formula  symmetry  case  functional  remark  ionization energy [eV]
Li1 N2 Pa1  I4̄2d  (1 0 1) slab  ML-r²SCAN  -  3.57
aluminium tribromide (AlBr₃)  R3̄c  (101̄1) slab  ML-r²SCAN  -  7.42
calcium silicon nitride (CaSiN₂)  P2₁/c  (1 0 0) slab  ML-r²SCAN  -  2.67
B1 Cu1 Se1 Te1  Cc  (1 0 1) slab  ML-r²SCAN  -  4.96
Al1 O3 Ti1  Pmn2₁  (0 1 0) slab  ML-r²SCAN  -  4.10
Zn2SnTa2O8  C2/c  (11-1) surface  ML-r2SCAN+U  -  5.97
Be2GeS4  Pmn21  (110) surface  ML-r²SCAN  -  6.61
Ga2Ti2AsNbO12  Cmm2  (010) surface  ML-r2SCAN+rVV10  -  7.78
As1 P3 Pb4  R3̄  (0001) slab  ML-r2SCAN+rVV10  -  4.52
Al1 Na1 Ni3 O5  P1̄  (1 1̄ 0) slab  ML-r2SCAN+U  -  4.65
YAuS2  Pnma  (001) surface  ML-r²SCAN  -  6.35
BaHf(BO3)2  R-3c  (01-12) surface  ML-r²SCAN  -  6.54
Ca1 H5 K1 Rb2  Immm  (1 1 0) slab  ML-r2SCAN+rVV10  -  3.91
Si3Ge3W2N12  Cc  (010) surface  ML-r²SCAN  -  5.56
LiBaGaF6  P-31c  (10-10) surface  ML-r²SCAN  -  8.55
Cs5KIn2Sb2As2  C2  (101) surface  ML-r2SCAN+rVV10  -  2.51
SnHfO4  I-4  (100) surface  ML-r2SCAN+rVV10  -  8.05
Be10 O4 P3 Sb1  P2₁/c  (0 1 0) slab  ML-r²SCAN  -  4.44
Cd2Sb2AsI  C2/c  (110) surface  ML-r2SCAN+rVV10  -  5.06
Ho2 O1 Se2  C2/c  (1 0 0) slab  ML-r2SCAN+D4  4f levels left out  5.59
Li4 Mg2 N6 Si2 Sr1  Cm  (0 1 0) slab  ML-r²SCAN  -  3.45
copper cadmium tin sulphide (Cu₂CdSnS₄)  I4̄2m  (0 0 1) slab  ML-r2SCAN+rVV10  -  5.16
Al1 In1 O4 Zn1  P2/m  (0 0 1) slab  ML-r²SCAN  -  6.88
Am4 O8 Pt1  C2/m  (1 1 1) slab  ML-r2SCAN+U+rVV10  -  4.57